Estimated by a model fitted to DFT

orthorhombic BaAg2(112) on tetragonal Sn(100); estimated r2SCAN+rVV10; work of separation (WoS) 1.3 J m-2
tetragonal CrO2(100) on cubic Ni3Si(110); estimated r2SCAN+rVV10; work of separation (WoS) 2.5 J m-2
Fd-3m Ge(110) on F-43m BeS(110); estimated r2SCAN+rVV10; work of separation (WoS) 0.7 J m-2
cubic TlBr(100) on cubic Cu3TaSe4(100); estimated r2SCAN+rVV10; work of separation (WoS) 0.5 J m-2
tetragonal Ta2Si(211) on orthorhombic BaAg2(011); estimated r2SCAN+rVV10; work of separation (WoS) 1.7 J m-2
Pm-3m YZn(110) on Fm-3m KI(100); estimated r2SCAN+rVV10 (remark: this method failed a lab check: work of separation); work of separation (WoS) 0.4 J m-2
W(110) [Im-3m] on orthorhombic MgB4(101); estimated r2SCAN+rVV10 (remark: this method failed a lab check: work of separation); work of separation (WoS) 2.8 J m-2
P4/mcc TaTe4(100) on I4/mcm Hf2Si(001); estimated r2SCAN+rVV10; work of separation (WoS) 3 J m-2
P6422 TaSi2(0001) on I4/mcm Co2B(110); estimated r2SCAN+rVV10; work of separation (WoS) 4.9 J m-2
monoclinic Te2O5(001) on trigonal PbSb2O6(11-20); estimated r2SCAN+rVV10; work of separation (WoS) 1.3 J m-2
trigonal PtSe2(0001) on trigonal CaZn2As2(10-11); estimated r2SCAN+rVV10 (remark: this method failed a lab check: work of separation); work of separation (WoS) 0.4 J m-2
hexagonal ThIr5(0001) on cubic HfO2(111); estimated r2SCAN+rVV10 (remark: this method failed a lab check: work of separation); work of separation (WoS) 1.7 J m-2